Surrogate-model predictions (not first-principles results):

Al0.375Ga0.625As0.0625Sb0.9375/In0.1875Al0.8125Sb grown on InP0.6875Sb0.3125(001)
functional: ML-HSE06+SOC
remark: this method failed a lab check
Ev(Al0.375Ga0.625As0.0625Sb0.9375) - Ev(In0.1875Al0.8125Sb): 0.1 eV

Hg0.5625Cd0.4375S0.125Se0.875/Zn0.0625Mg0.9375S0.4375Te0.5625 grown on GaSb(110)
functional: ML-HSE06+SOC
remark: this method failed a lab check
Ev(Hg0.5625Cd0.4375S0.125Se0.875) - Ev(Zn0.0625Mg0.9375S0.4375Te0.5625): 0.3 eV

In0.1875Al0.8125As/Al0.5Ga0.5As grown on GaAs(001)
functional: ML-HSE06+SOC
remark: this method failed a lab check
Ev(In0.1875Al0.8125As) - Ev(Al0.5Ga0.5As): -0.1 eV

AlAs0.1875Sb0.8125/InAs0.75P0.25 grown on InAs0.75P0.25(001)
functional: ML-HSE06+SOC
remark: this method failed a lab check
Ev(AlAs0.1875Sb0.8125) - Ev(InAs0.75P0.25): 0.2 eV

In0.8125Ga0.1875As/Al0.25Ga0.75Sb on InP(001)
functional: ML-HSE06+SOC
remark: this method failed a lab check
Ev(In0.8125Ga0.1875As) - Ev(Al0.25Ga0.75Sb): -0.7 eV

Si0.03125Ge0.96875/Al0.5Ga0.5As0.375Sb0.625 grown on GaSb(001)
functional: ML-HSE06+SOC
remark: this method failed a lab check
Ev(Si0.03125Ge0.96875) - Ev(Al0.5Ga0.5As0.375Sb0.625): 0.5 eV

Zn0.375Mg0.625S0.5625Te0.4375/AlAs grown on InP(001)
functional: ML-HSE06+SOC
remark: this method failed a lab check
Ev(Zn0.375Mg0.625S0.5625Te0.4375) - Ev(AlAs): -0.5 eV

In0.625Al0.375As/InP on Zn0.25Cd0.75Se(001)
functional: ML-HSE06+SOC
remark: this method failed a lab check
Ev(In0.625Al0.375As) - Ev(InP): 0.2 eV

In0.3125Al0.6875As/In0.8125Al0.1875As0.4375P0.5625 on Al0.375Ga0.625As(001)
functional: ML-HSE06+SOC
remark: this method failed a lab check
Ev(In0.3125Al0.6875As) - Ev(In0.8125Al0.1875As0.4375P0.5625): -0.1 eV

Si0.125Ge0.875/MgSe grown on Ge(110)
functional: ML-HSE06+SOC
remark: this method failed a lab check
Ev(Si0.125Ge0.875) - Ev(MgSe): 2.2 eV

Al0.3125Ga0.6875As0.0625P0.9375/In0.125Al0.875P grown on GaAs(001)
functional: ML-HSE06+SOC
remark: this method failed a lab check
Ev(Al0.3125Ga0.6875As0.0625P0.9375) - Ev(In0.125Al0.875P): 0.4 eV

Al0.75Ga0.25Sb/InP on Al0.0625Ga0.9375Sb(001)
functional: ML-HSE06+SOC
remark: this method failed a lab check
Ev(Al0.75Ga0.25Sb) - Ev(InP): 0.5 eV

Si0.5Ge0.5/Si0.15625Ge0.84375 grown on Si(001)
functional: ML-HSE06+SOC
remark: this method failed a lab check
Ev(Si0.5Ge0.5) - Ev(Si0.15625Ge0.84375): -0.4 eV

Si0.1875Ge0.8125/Al0.375Ga0.625As0.9375Sb0.0625 grown on Si0.3125Ge0.6875(001)
functional: ML-HSE06+SOC
remark: this method failed a lab check
Ev(Si0.1875Ge0.8125) - Ev(Al0.375Ga0.625As0.9375Sb0.0625): 0.5 eV

In0.1875Ga0.8125As0.4375Sb0.5625/AlSb on Zn0.4375Mg0.5625Te(110)
functional: ML-HSE06+SOC
remark: this method failed a lab check
Ev(In0.1875Ga0.8125As0.4375Sb0.5625) - Ev(AlSb): 0.3 eV

GaAs0.9375P0.0625/In0.125Ga0.875P on Al0.5625Ga0.4375P(001)
functional: ML-HSE06+SOC
remark: this method failed a lab check
Ev(GaAs0.9375P0.0625) - Ev(In0.125Ga0.875P): 0.6 eV